crystal; space group; system; method; remark; result
a-SiO₂/a-HfO₂ heterostructure with a ternary oxide interlayer of 75 cation% Ta and 25 cation% Ag; -; -; ML-r²SCAN; "a learned potential made the glass; this method failed a lab check; the HfO2 is largely crystalline"; threshold-voltage change (ΔVTH) -0.496 V
Sr₂In₃N₂; P2₁/m, #11; -; ML-r²SCAN; -; compression modulus 56 GPa
Mg (0001)/VC (001); -; -; ML-r²SCAN+rVV10; this method failed a lab check; work of separation W_sep 1.71 J m⁻²
Co₂NiPt₃; C2/m, #12; (11-1) facet; ML-r²SCAN; -; work function φ 4.82 eV
Cu₂CdGeTe₄; I-4, #82; point defect V_{Cd}, at the allowed chemical potentials that minimize its formation energy; ML-r²SCAN+rVV10 with HSE06 band edges; further charges may be stable; ΔHf (EF = E_VBM + Eg/2) 0.57 eV
Zr₂NiSi₄GeTe; I4mm, #107; -; ML-r²SCAN; -; estimated energy gap 0.00 eV
ZnPtTeO6; C2/c; at 300 K; ML-r²SCAN; -; lattice contribution to thermal conductivity in the isotopically pure limit 8.8 W m-1 K-1
La₄AuN₂; Pca2₁, #29; -; ML-r²SCAN; -; enthalpy of formation -1.13 eV atom⁻¹
Y₃CoIr₂NiAl₂; R3c, #161; -; ML-r²SCAN; -; estimated energy gap 0.00 eV
Sr2CaSe3; I213; -; ML-r²SCAN+rVV10; -; estimated energy gap 2.81 eV
AgGeSbS; R3m, #160; -; ML-r²SCAN; -; G 18.8 GPa
LaScC₂; Pm, #6; neutral point defect V_{C}, μ_C at the C-rich limit; ML-r²SCAN; -; defect formation energy 1.20 eV